Output of a DFT surrogate (not first-principles results).

Compound, Functional, Remark, Result
In(101) deposited on CaMoO4(001) (scheelite type), ML-r2SCAN+rVV10, this method failed a lab check, interfacial cleavage energy 0.36 J m-2
Al0.3125Ga0.6875As0.6875P0.3125/Al0.3125Ga0.6875As0.625P0.375 on GaAs(001), ML-HSE06 + spin-orbit coupling, this method failed a lab check, ΔE_v (first layer relative to the second layer) 0.02 eV